# Neural-network predictions for possibly hypothetical materials (not calculations)

Calculations on AgZn2YO4 [P-3m1] with ML-r2SCAN yield a predicted band gap of 1.72 eV. Calculations on a dilute Ba solute in selenium [R-3m] with ML-r²SCAN+rVV10 yield a heat of solution from its element of -2.81 eV. Calculations on the Ca3V2O8(100) [C2/m]/RbLaO2(10-14) [R-3m] interface with ML-r²SCAN+rVV10 with HSE06 band edges yield a valence offset (film less substrate) of -1.80 eV. Calculations on BaNi2F6 [P-31m] with ML-r²SCAN+U (remark: without LO-TO splitting) yield a top optical phonon of 454 cm-1. Calculations on CaMg8Zn4 [I4/mmm] with ML-r2SCAN yield an energy of formation of -0.11 eV/atom. Calculations on Na2BAsPt8 [P6/mmm] with ML-r2SCAN yield a shear modulus of 52 GPa. Calculations on Ti0.59B0.27Al0.14O1.795 glass with ML-r²SCAN with HSE06's shift (remark: a learned potential made the glass; this method failed a lab check) yield a predicted Tauc gap of 4.13 eV. Calculations on P vacancy in NaZnP [P63/mmc] with ML-r²SCAN with HSE06 band edges (remark: further charges may be stable) yield a transition level above valence band (0/-1) of 1.32 eV. Calculations on SiAlOxNy glass (Si:Al = 87:13, O:N = 23:77) with ML-r²SCAN+rVV10 (remark: a learned potential made the glass) yield a formation energy of -1.48 eV/atom. With ML-r²SCAN, from the Fermi surface, we obtain for Hf2PtN [Cmcm] a mean plasma frequency of 4.09 eV. Calculations on the (101) face of ZnInBiPd5 [C2] with ML-r2SCAN yield a work function of 4.53 eV. Calculations on the (100) face of Rb5CuO2S [P4/mmm] with ML-r²SCAN+rVV10 yield a surface energy of 0.34 J/m2.